Surrogate-model predictions

Calculations on NdB₆(111) deposited on TbAs(100) with ML-r2SCAN+rVV10 yield a work of separation of 1.14 J/m². With ML-r2SCAN+rVV10, we obtain for ThIr₅(11-21) deposited on PdCu₃(111) a work of separation of 3.92 J/m². Calculations on F-43m GaSb(110) on Fm-3m LiCl(100) with ML-r2SCAN+rVV10 yield a work of separation of 0.21 J/m². With ML-r2SCAN+rVV10, we obtain for I4/mcm Mo2B(001) on P213 ZrOS(100) (remark: this method failed a lab check: work of separation) a work of separation of 3.13 J/m². With ML-r2SCAN+rVV10, we obtain for BaO(001) (rock salt structure) with a Pt₃Sn(111) overlayer (remark: this method failed a lab check: a work of adhesion's change between two substrates) a work of separation of 1.02 J/m². With ML-r2SCAN+rVV10, we obtain for AuSn(0001) deposited on V₂AlC(0001) a work of separation of 3.24 J/m². Calculations on P63/mmc ScTe(10-13) on Im-3m Li(110) with ML-r2SCAN+rVV10 yield a work of separation of 1.02 J/m². With ML-r2SCAN+rVV10, we obtain for LuMg(110) deposited on Ti₃AlN(111) a work of separation of 3.01 J/m². Calculations on SiO₂(111) (α-cristobalite structure) with a Re(0001) overlayer with ML-r2SCAN+rVV10 (remark: this method failed a lab check: a work of adhesion's change between two substrates) yield a work of separation of 1 J/m². Calculations on TmTl(100) deposited on Zn₂PN₃(100) with ML-r2SCAN+rVV10 (remark: this method failed a lab check: work of separation) yield a work of separation of 2.49 J/m². Calculations on Fm-3m ScAs(100) on R-3m As(0001) with ML-r2SCAN+rVV10 yield a work of separation of 0.53 J/m². With ML-r2SCAN+rVV10, we obtain for HoTl(100) deposited on TbHg(100) a work of separation of 3.31 J/m². With ML-r2SCAN+rVV10, we obtain for Pm-3m NbIr3(100) on R-3m NaYS2(10-14) (remark: this method failed a lab check: work of separation) a work of separation of 2.12 J/m². With ML-r2SCAN+rVV10, we obtain for Cu₆Sn₅(100) deposited on TiNiSn(110) (remark: this method failed a lab check: work of separation) a work of separation of 2.54 J/m². Calculations on Fd-3m NdMg2(111) on P63/mmc Dy(0001) with ML-r2SCAN+rVV10 yield a work of separation of 2.12 J/m². With ML-r2SCAN+rVV10, we obtain for YH₂(111) deposited on CuRhO₂(10-14) (remark: this method failed a lab check: work of separation) a work of separation of 3.8 J/m². With ML-r2SCAN+rVV10, we obtain for Ag(110) deposited on LaSn₃(100) a work of separation of 1.61 J/m². With ML-r2SCAN+rVV10, we obtain for Y(0001) on TaSi2(0001) (C40 structure) (remark: this method has passed no lab check, and failed one on pairs that react) a work of separation of 3.36 J/m². Calculations on NbIr(110) deposited on Ti₂GaC(0001) with ML-r2SCAN+rVV10 yield a work of separation of 5.08 J/m². With ML-r2SCAN+rVV10, we obtain for P213 PdGa(100) on I4/mmm In(101) a work of separation of 1.68 J/m². With ML-r2SCAN+rVV10, we obtain for NiB(110) deposited on Ti₂AlC(0001) a work of separation of 4.87 J/m². With ML-r2SCAN+rVV10, we obtain for Pm-3m FeNi3(110) on Immm Sr2PdO3(001) (remark: this method failed a lab check: work of separation) a work of separation of 1.79 J/m². With ML-r2SCAN+rVV10, we obtain for Fm-3m LaS(100) on P4/nmm NdOCl(001) (remark: this method failed a lab check: work of separation) a work of separation of 0.94 J/m². With ML-r2SCAN+rVV10, we obtain for ScS(100) deposited on Ti₂GaN(0001) a work of separation of 2.49 J/m². With ML-r2SCAN+rVV10, we obtain for R-3m CdCl2(0001) on Fdd2 Au2O3(010) a work of separation of 0.73 J/m². With ML-r2SCAN+rVV10, we obtain for LaRh(010) deposited on VN(100) a work of separation of 1.95 J/m². With ML-r2SCAN+rVV10, we obtain for Pm-3m LuPd(110) on Im-3m Ta(110) a work of separation of 3.74 J/m². Calculations on P-31c Ti6O(0001) on Fm-3m Co(111) with ML-r2SCAN+rVV10 yield a work of separation of 5.24 J/m². Calculations on YbPd(111) deposited on Ba₂Nb₅O₉(001) with ML-r2SCAN+rVV10 yield a work of separation of 2.08 J/m². Calculations on P6/mmm AlB2(10-12) on P63/mmc Co(10-11) with ML-r2SCAN+rVV10 yield a work of separation of 3.61 J/m². Calculations on MgCu₂(100) deposited on Pt₂Ge(10-10) with ML-r2SCAN+rVV10 yield a work of separation of 3.25 J/m². Calculations on FeSi(110) deposited on zinc-blende BN(110) with ML-r2SCAN+rVV10 yield a work of separation of 2.01 J/m².